Machine-learning estimates, not calculations

{"formula": "sapphire (aluminum oxide)", "case": "substitutional phosphorus on the oxygen site next to substitutional lithium on the aluminum site", "xc": "estimated HSE", "binding energy of the complex (energy cost of separating the pair) for Li_Al⁻² + P_O⁺² -> (Li_Al-P_O)⁰ [eV]": 2.68}